# Approximate values from a learned model for known or invented materials

Compound  Space group  Method  Drude plasma energy ħΩ_p [eV]
ZrTiIn2  P4/mmm  ML-r2SCAN meta-GGA  3.6
MgTiRhIr  F-43m  ML-r2SCAN meta-GGA  1.8
La2Ga5Cu5  Pmmm  ML-r2SCAN meta-GGA  4.7
Ti3Tl2Te6  C2/m  ML-r2SCAN+rVV10  1.7